{"formula": "Pa2Se5", "sg": "C2/c, no. 15", "case": "at 300 K", "xc": "ML-r2SCAN+rVV10", "κ_lat without phonon-isotope scattering [W/m-K]": 1.77}
{"formula": "AgScS2", "sg": "I-42d, no. 122", "xc": "ML-DFT-r2SCAN", "average LTC at 300 K excluding isotope scattering, from r2SCAN Boltzmann transport calculations [W/m-K]": 0.85}
{"formula": "Ba16Hf6Mg3PO30", "sg": "P1, no. 1", "case": "at 300 K", "xc": "ML-DFT-r2SCAN", "κ_lat without phonon-isotope scattering [W/m-K]": 1.66}
{"formula": "ZnScGaTiO6", "sg": "P21/m, no. 11", "case": "at 300 K", "xc": "ML-DFT-r2SCAN", "κ_lat without phonon-isotope scattering [W/m-K]": 5.2}
{"formula": "MgGeAl4Se8", "sg": "Imm2", "case": "at 300 K", "xc": "ML-r2SCAN+rVV10", "κ_lat without phonon-isotope scattering [W/m-K]": 2.97}
{"formula": "K2WO2F4", "sg": "P21/m", "xc": "ML-DFT-r2SCAN", "average LTC at 300 K excluding isotope scattering, from r2SCAN Boltzmann transport calculations [W/m-K]": 0.77}
{"formula": "Cu2ZnSiSe2S2", "sg": "Pc", "xc": "ML-r2SCAN+rVV10", "average LTC at 300 K excluding isotope scattering, from r2SCAN Boltzmann transport calculations [W/m-K]": 5.2}
{"formula": "MgMnFeF6", "sg": "P42nm", "case": "at 300 K", "xc": "ML-r2SCAN+U", "κ_lat without phonon-isotope scattering [W/m-K]": 6.6}
{"formula": "Ba3Y4Sc2O12", "sg": "P42/nmc, no. 137", "case": "at 300 K", "xc": "ML-DFT-r2SCAN", "κ_lat without phonon-isotope scattering [W/m-K]": 2.49}
{"formula": "Cu2CrO5", "sg": "P41212, no. 92", "xc": "ML-DFT-r2SCAN", "average LTC at 300 K excluding isotope scattering, from r2SCAN Boltzmann transport calculations [W/m-K]": 2.55}
{"formula": "Li4YMgP3", "sg": "R3, no. 146", "case": "at 300 K", "xc": "ML-r2SCAN+rVV10", "κ_lat without phonon-isotope scattering [W/m-K]": 3.20}
{"formula": "ordered Ba0.5Sr0.5O", "sg": "P212121, no. 19", "case": "temperature: 300", "xc": "ML-DFT-r2SCAN", "average LTC at 300 K excluding isotope scattering, from r2SCAN Boltzmann transport calculations [W/m-K]": 2.10}
{"formula": "Mg2ZnTeSe2", "sg": "P3m1, no. 156", "case": "temperature: 300", "xc": "ML-r2SCAN+rVV10", "average LTC at 300 K excluding isotope scattering, from r2SCAN Boltzmann transport calculations [W/m-K]": 13.6}
{"formula": "BaZrS3", "sg": "Pnma, no. 62", "xc": "ML-r2SCAN+rVV10", "average LTC at 300 K excluding isotope scattering, from r2SCAN Boltzmann transport calculations [W/m-K]": 1.81}
{"formula": "KGa5CuSiAgTe11", "sg": "Cc", "case": "at 300 K", "xc": "ML-DFT-r2SCAN", "κ_lat without phonon-isotope scattering [W/m-K]": 0.46}
{"formula": "LiRaGaGeP2S2", "sg": "P-421m", "xc": "ML-DFT-r2SCAN", "average LTC at 300 K excluding isotope scattering, from r2SCAN Boltzmann transport calculations [W/m-K]": 4.6}
{"formula": "MgCoSi2O6", "sg": "C2/c, no. 15", "case": "at 300 K", "xc": "ML-r2SCAN+U", "κ_lat without phonon-isotope scattering [W/m-K]": 9.3}
{"formula": "YCr2SbO8", "sg": "P21, no. 4", "case": "at 300 K", "xc": "ML-r2SCAN+U+rVV10", "κ_lat without phonon-isotope scattering [W/m-K]": 7.4}
{"formula": "Rb3VO(PO3)(O2)2", "sg": "Cm, no. 8", "case": "at 300 K", "xc": "ML-DFT-r2SCAN", "κ_lat without phonon-isotope scattering [W/m-K]": 0.76}
{"formula": "Zn3GeTe2F6", "sg": "C2, no. 5", "case": "at 300 K", "xc": "ML-DFT-r2SCAN", "κ_lat without phonon-isotope scattering [W/m-K]": 1.41}
{"formula": "SrMgNiF6", "sg": "P-31c, no. 163", "case": "at 300 K", "xc": "ML-r2SCAN+U", "κ_lat without phonon-isotope scattering [W/m-K]": 4.4}
{"formula": "YAuOSe", "sg": "P1, no. 1", "case": "temperature: 300", "xc": "ML-DFT-r2SCAN", "average LTC at 300 K excluding isotope scattering, from r2SCAN Boltzmann transport calculations [W/m-K]": 1.86}
{"formula": "BaMg3Ni16O20", "sg": "Pbam", "case": "at 300 K", "xc": "ML-DFT-r2SCAN", "κ_lat without phonon-isotope scattering [W/m-K]": 10.6}
{"formula": "EuB3O6", "sg": "C2/c", "case": "at 300 K", "xc": "ML-r2SCAN+U", "κ_lat without phonon-isotope scattering [W/m-K]": 4.2}